Estimates, from a fitted model

ML-estimated average atomic volume [Å³]
Te2Sb2Se8SO2F12 | 20.8
Li2PH6S6 | 16.44
Fm-3m TbPt2Pb | 20.5
Nb2In4Na2K2O13 | 13.84
Pd2Nd2SiN | 18.52
Hf31Co20 | 17.32
Pt4Zn4Tb8Ca13O37 | 12.82
H7Pb6BrO3 | 17.55
LiH7As5Ge2O4 | 15.13
SrSeS4·2H2O | 16.51
Zn2Y4K2Cl9 (P2_1/m, monoclinic) | 26.8
O6H4Cl5Mo2S4 | 17.83
Y0.6Sm0.4P2As9 | 22.5
HoFe6B6 | 9.56
Te2.02O0.98Pt2 | 20.2
ZrTi2 | 19.58
CaV4Pd2.95Pt0.05O12 | 10.15
C4FeH3N3S2 | 14.37
P-1 KLiCaSe4O10 | 15.40
KYbSi | 30.6
NaLiZnV2O7 | 12.68
AlBi2Se2Cl3O7 | 17.97
NbErTe2O8 | 13.94
P-1 C7H8AgLi3O4 | 9.88
GeH10SN4O2 | 9.13
CoSr2Se3 | 26.6
Ca2NiO2Cu2Mo2 | 14.60
Re3Rb2S6 | 23.7
CN2Te2S2O3F3 | 16.85
RhN | 10.16
Ag2ZnGeTe4 | 29.6
RhBaP | 22.7